Estimated by a model fitted to DFT

LiTaO3 [R3c], copper hopping between interstitial positions, rhombohedral, q=0 by ML-r2SCAN meta-GGA -> migration barrier 0.76 eV
HfO2 [Pca21], Be on Hf's site next to a vacancy of O by estimated HSE06 hybrid DFT -> binding energy of the complex (positive = bound) for (Be(Hf)-V(O))^{0} formed from Be(Hf)^{-2} + V(O)^{+2} 2.13 eV
α-quartz SiO2 [P3221], complex of silicon-site sodium and silicon-site niobium by ML-HSE06 hybrid DFT -> binding energy of the complex (positive = bound) for (Na(Si)-Nb(Si))^{-3} formed from Na(Si)^{-3} + Nb(Si)^{0} 0.59 eV
w-AlN, complex of aluminum-site calcium and aluminum-site antimony by ML-predicted HSE06 hybrid DFT -> binding energy of the complex (positive = bound) for (Ca(Al)-Sb(Al))^{-1} formed from Ca(Al)^{-1} + Sb(Al)^{0} 0.23 eV
m-ZrO2, complex of zirconium-site magnesium and zirconium-site molybdenum by ML-estimated HSE06 hybrid DFT (remark: shallow levels aren't counted) -> (0/-1) level's depth below the conduction band minimum 2.03 eV
GeO2 [P3121], sulfur hopping between interstitial positions, α-quartz, q=-2 by estimated HSE06 hybrid DFT -> migration barrier 0.54 eV
diamond (C), complex of nitrogen at a substitutional site and the vanadium interstitial by ML-predicted HSE06 hybrid DFT (remark: shallow levels aren't counted) -> (0/-1) level relative to the valence band maximum 4.95 eV
alpha-GaN, complex of gallium-site scandium and gallium-site yttrium by surrogate HSE06 hybrid DFT -> binding energy of the complex (positive = bound) for E_F at the VBM 0 eV
MgO [Fm-3m], complex of magnesium-site calcium and magnesium-site nickel by ML-estimated HSE06 hybrid DFT (remark: shallow levels aren't counted) -> (+2/+1) level's depth below the conduction band minimum 6.16 eV
HfZrO4 [Pc], N migration by the interstitial mechanism, ordered ferroelectric, charge -1 by surrogate HSE06 hybrid DFT -> migration barrier 1.01 eV
BeO [P63mc], tantalum hopping between interstitial positions, wurtzite, q=0 by ML-estimated r2SCAN meta-GGA -> migration barrier 1.54 eV
beta-Si3N4 [P63/m], Al on Si's site next to Be on Si's site by surrogate HSE06 hybrid DFT (remark: shallow levels aren't counted) -> (-1/-2) level relative to the valence band maximum 1.47 eV